Estimates for ideal, clean interfaces

Fm-3m CaF2(110) with a Cmcm SnSe(010) overlayer by estimated r²SCAN+rVV10 → interface separation energy 0.38 J/m^2
P42/mnm Ti2N(110) with a C2/m Hf2Te(001) overlayer by estimated r²SCAN+rVV10 → interface separation energy 2.29 J/m^2
P42/mnm MgSb2O6(101) with a Fm-3m Au(110) overlayer by estimated r²SCAN+rVV10 (remark: this method failed a lab check: work of separation) → interface separation energy 0.79 J/m^2
Pnma PbCl2(001) with a P63/mcm Ta5N6(0001) overlayer by estimated r²SCAN+rVV10 (remark: this method failed a lab check: work of separation) → interface separation energy 1.64 J/m^2
P63mc ZnO(10-10) with a Cmc21 Ge2ON2(110) overlayer by estimated r²SCAN+rVV10 → interface separation energy 2.09 J/m^2
Pm-3m Ba3SnO(111) with a P63/mcm Hf5Ge3(0001) overlayer by estimated r²SCAN+rVV10 → interface separation energy 2.3 J/m^2
R-3 MgTiO3(0001) with a P-31m SrSb2O6(10-11) overlayer by estimated r²SCAN+rVV10 → interface separation energy 1 J/m^2
P63/mmc SrCuAs(0001) with a Pmn21 AgCu2PS4(010) overlayer by estimated r²SCAN+rVV10 → interface separation energy 0.87 J/m^2
Pm-3m VTc(110) on F-43m InSb(100) by estimated r²SCAN+rVV10 (remark: this method failed a lab check: work of separation) → interface separation energy 2.52 J/m^2
Ce(001)–LiGaO2(010) interface by estimated r²SCAN+rVV10 (remark: this method failed a lab check: a work of adhesion's change between two substrates) → work of interfacial separation per unit area 2.36 J/m^2
Y(0001) on W2B(101) (CuAl2 structure) by estimated r²SCAN+rVV10 (remark: this method has passed no lab check, and failed one on pairs that react) → work of interfacial separation per unit area 3.7 J/m^2
Pm-3m LaSn3(110) with a Pnma HfSi(001) overlayer by estimated r²SCAN+rVV10 → interface separation energy 2.02 J/m^2
Im-3m K(100) with a P63/mmc Ta2GaC(0001) overlayer by estimated r²SCAN+rVV10 → interface separation energy 1.15 J/m^2
CuPd(110)–TaC(001) interface by estimated r²SCAN+rVV10 (remark: this method has passed no lab check, and failed one on pairs that react) → work of interfacial separation per unit area 2.81 J/m^2
Al(111)–baddeleyite-structured HfO2(001) interface by estimated r²SCAN+rVV10 (remark: this method failed a lab check: a work of adhesion's change between two substrates) → work of interfacial separation per unit area 1.28 J/m^2
Fm-3m Rb2PtCl6(100) with a P4/nmm Ta2Se(001) overlayer by estimated r²SCAN+rVV10 (remark: this method failed a lab check: work of separation) → interface separation energy 0.24 J/m^2
Fm-3m BaTe(100) on Pm-3m CsPbF3(110) by estimated r²SCAN+rVV10 → interface separation energy 0.42 J/m^2
Fd-3m Si(111) with a Fm-3m InTe(111) overlayer by estimated r²SCAN+rVV10 (remark: this method failed a lab check: work of separation) → interface separation energy 1.66 J/m^2
Pnnm FeP2(010) with a P63/mmc Hf(0001) overlayer by estimated r²SCAN+rVV10 (remark: this method failed a lab check: work of separation) → interface separation energy 4.09 J/m^2
P-3m1 SrMg2N2(10-11) with a P-3m1 CaZn2P2(0001) overlayer by estimated r²SCAN+rVV10 → interface separation energy 1.1 J/m^2
P-3m1 SrZn2As2(10-11) with a Pm-3m YPt3(100) overlayer by estimated r²SCAN+rVV10 (remark: this method failed a lab check: work of separation) → interface separation energy 1.97 J/m^2
I41/amd TaBO4(110) on Cmcm InVO4(001) by estimated r²SCAN+rVV10 → interface separation energy 2.21 J/m^2
I4/mmm Bi2O2Se(101) with a P42/mnm IrO2(110) overlayer by estimated r²SCAN+rVV10 (remark: this method failed a lab check: work of separation) → interface separation energy 1.35 J/m^2
Bi(0001)–PbF2(110) interface by estimated r²SCAN+rVV10 (remark: this method failed a lab check: a work of adhesion's change between two substrates) → work of interfacial separation per unit area 0.24 J/m^2
Pnma PtSi(101) with a Pmmn RuB2(110) overlayer by estimated r²SCAN+rVV10 → interface separation energy 2.92 J/m^2
R-3 CaPtF6(11-20) on R-3 CaPdF6(11-20) by estimated r²SCAN+rVV10 → interface separation energy 1.2 J/m^2
Pnma ThSe2(101) with an I4/mmm HfH2(101) overlayer by estimated r²SCAN+rVV10 (remark: this method failed a lab check: work of separation) → interface separation energy 0.88 J/m^2
Pm-3m TiIr3(110) with an I4/mmm Hf3Te2(001) overlayer by estimated r²SCAN+rVV10 → interface separation energy 2.16 J/m^2
P63/mmc Hf(0001) with a P63/mmc Ho(10-10) overlayer by estimated r²SCAN+rVV10 → interface separation energy 3.03 J/m^2
Cmcm YGe3(001) with a P6/mmm YbSi2(10-11) overlayer by estimated r²SCAN+rVV10 → interface separation energy 1.53 J/m^2
Fm-3m Li2Te(110) with a P-6m2 TaN(10-10) overlayer by estimated r²SCAN+rVV10 (remark: this method failed a lab check: work of separation) → interface separation energy 0.45 J/m^2
P-3m1 Ba3MgNb2O9(0001) with a Fm-3m Au(100) overlayer by estimated r²SCAN+rVV10 (remark: this method failed a lab check: work of separation) → interface separation energy 0.9 J/m^2